Machine-learning estimates, not calculations

surrogate r2SCAN+rVV10 run on tetragonal Zr3Te(110) grown on L-Mg2NF(101) (remark: this method failed a lab check: work of separation) finished: work of interfacial separation = 2.1 J/m²
surrogate r2SCAN+rVV10 run on film of CuPd(110) on rhombohedral trifluoride-structured AlF3(10−10) (remark: this method failed a lab check: a work of adhesion's change between two substrates) finished: work of separation (WoS) = 0.3 J/m²
surrogate r2SCAN+rVV10 run on trigonal BaMg2As2(0001) grown on rhombohedral KLuS2(10-14) finished: work of interfacial separation = 0.8 J/m²
surrogate r2SCAN+rVV10 run on Fm-3m CoSi2(111) on P2/c MgWO4(11-1) (remark: this method failed a lab check: work of separation) finished: work of interfacial separation = 0.8 J/m²
surrogate r2SCAN+rVV10 run on Pm-3m AuZn(110) on F-43m BP(100) (remark: this method failed a lab check: work of separation) finished: work of interfacial separation = 2.1 J/m²
surrogate r2SCAN+rVV10 run on orthorhombic FeAl3Si2(100) grown on cubic TaC(100) finished: work of interfacial separation = 1.8 J/m²
surrogate r2SCAN+rVV10 run on Im-3m Fe(111) on Cmcm CrB(010) finished: work of interfacial separation = 4.5 J/m²
surrogate r2SCAN+rVV10 run on rhombohedral InF3(11-20) grown on trirutile-type MgTa2O6(100) finished: work of interfacial separation = 1.8 J/m²
surrogate r2SCAN+rVV10 run on chalcopyrite CaGeN2(001) grown on orthorhombic perovskite KNbO3(100) finished: work of interfacial separation = 1.1 J/m²
surrogate r2SCAN+rVV10 run on inverse perovskite Ti3AlN(100) grown on cubic CoAl(110) finished: work of interfacial separation = 3.4 J/m²
surrogate r2SCAN+rVV10 run on cubic LuRh2(111) grown on cubic Si(100) (remark: this method failed a lab check: work of separation) finished: work of interfacial separation = 3.9 J/m²
surrogate r2SCAN+rVV10 run on CsCl-type YAg(110) grown on tetragonal Zr5Te4(110) finished: work of interfacial separation = 1.5 J/m²